Surrogate-model predictions

* CsCl-type HoMg(110) on top of tetragonal Ir3Si(101): surrogate r2SCAN+rVV10 work of separation 4.14 J/m²
* trigonal CaZn2P2(0001) on top of orthorhombic Ag2BaSnS4(100): surrogate r2SCAN+rVV10 work of separation 0.52 J/m²